# Predictions of a model fitted to DFT for possibly hypothetical materials (not calculations)

| crystal | space group | functional | visible transmittance T_vis at a film thickness of 10 nm [%] |
|---|---|---|---|
| Cu2Al3 | P-3m1 | ML-r2SCAN meta-GGA | 13.1 |
| Ir4Bi3Ge | Pm | ML-r2SCAN meta-GGA | 22.5 |
| Bi2AgAu | Pmc21 | ML-r2SCAN meta-GGA | 19.6 |
| TiMn2Si6 | C222, orthorhombic | ML-r2SCAN meta-GGA | 18.3 |
| Hf2Mn2Ru | I4/mmm | ML-r2SCAN meta-GGA | 20.5 |
| LaTi2Pt9 | Pm-3 | ML-r2SCAN meta-GGA | 11.0 |
| HfVW4 | F-43m | ML-r2SCAN meta-GGA | 12.2 |
| Ca2Ge8Ga | P4/mmm, tetragonal | ML-r2SCAN meta-GGA | 15.7 |
| Bi2ZrZn6 | P6/mmm, hexagonal | ML-r2SCAN meta-GGA | 17.0 |
| EuNi2Sb2 | I4/mmm, tetragonal | ML-r2SCAN meta-GGA | 36.8 |
| LaNa2Ca | R-3m | ML-r2SCAN meta-GGA | 48.0 |
| TiMn3Co3MoPd4 | P6_3mc, hexagonal | ML-r2SCAN meta-GGA | 14.6 |
| TmAgSn | P6_3mc, hexagonal | ML-r2SCAN meta-GGA | 15.8 |
| HfNbSbAs | P4/mmm, tetragonal | ML-r2SCAN meta-GGA | 24.5 |
| HfRhMnRu | F-43m, cubic | ML-r2SCAN meta-GGA | 22.0 |
| Au8Ga | I4/mmm, tetragonal | ML-r2SCAN meta-GGA | 47.8 |